Formula & Symmetry & System & Theory & Result \\
\hline
CaPb$_{2}$B$_{2}$O$_{6}$ & P$\bar{3}$ & - & ML-r2SCAN+rVV10 & m$_{e}$* (DOS) 1.90 m₀ \\
Gd2Ru3Al & R3 & - & ML-r²SCAN & R(633 nm) 59.5 % \\
AlCo$_{15}$Bi$_{4}$ & Pm & - & ML-r²SCAN & unscreened plasma energy of the conduction electrons 3.43 eV \\
Sn$_{2}$Sb$_{2}$O$_{7}$ & P4$_{1}$2$_{1}$2 & - & ML-r²SCAN & predicted direct band gap 2.73 eV \\
Y6BO6N3 & Cmcm & neutral N vacancy & ML-r²SCAN & total magnetic moment change ΔM upon vacancy formation 0.011 μB \\
Ti$_{2}$Sc$_{4}$O$_{9}$ & P$\bar{3}$c1 & - & ML-r2SCAN+U & hole effective mass along c 10.2 m₀ \\
Ga$_{4}$GePbO$_{10}$ & P2/m & - & ML-r²SCAN & Debye temp. (from avg. phonon frequency) 731 K \\
Sc$_{3}$SbPN & P2$_{1}$/m & - & ML-r2SCAN+rVV10 & ΔE$_{f}$ with SOC -1.60 eV/atom \\